## Tb3Cu4Sn4 in Immm, (010) surface
ML-r2SCAN results
γ_surf: 1.25 J/m^2

## intermetallic Sc11Os4(211) surface in Fm-3m, no. 225
ML-r2SCAN results
γ_surf: 1.61 J/m^2